Estimates, from a fitted model

# ML-estimated formation enthalpy [eV atom⁻¹]; ML-estimated Debye temperature θ_D [K]; ML-estimated volume per atom [Å³]; ML-estimated thermal conductivity k [W/(m K)]
C3In2Li6 (R-3c, no. 167) is -0.06, 410, 12.92, 11.0
CTe is 0.67, 210, 22.6, 8.8
Cs2K2Y2O5 is -2.6, 280, 20.6, 1.25
SnCl4 is -1.1, 130, 31.7, 1.25
CsBr3 is -1.1, 99, 38.1, 0.390
Ag2ClF2Na is -1.5, 200, 16.73, 0.54
Pr0.08Y0.92H1.9 is -0.76, 460, 12.31, 33.6
K5HfSn6Br21 is -1.3, 130, 33.8, 0.363